| Formula | Space group | System | Method | Formation energy E_f [eV] |
|---|---|---|---|---|
| K4BaNb5O15 | P2/c | neutral oxygen vacancy defect (Vac_{O}), O-rich growth conditions | ML-DFT-r2SCAN | 5.8 |